Machine-learning estimates, not calculations

[ML-estimated r²SCAN+rVV10] Cu(110) (Fm-3m) grown on Mo3B2(201) (P4/mbm): work of separation = 3.8 J/m²